# Estimates from a network trained on simulations (not simulated directly)

Calculations on rhombohedral K2TlLaBr6 (No. 146) with ML-r²SCAN+rVV10 yield a m_h of 3.14 m0.
With ML-r²SCAN+U, we obtain for LaY3Mn4Al4O20 (Pbam) a m_h of 4.0 m0.
With ML-r²SCAN+rVV10, we obtain for Cu2MoSe4 (I-42m) a m_h of 0.95 m0.
With ML-r²SCAN+rVV10, we obtain for monoclinic Tl3I2Cl (No. 15) a m_h of 0.55 m0.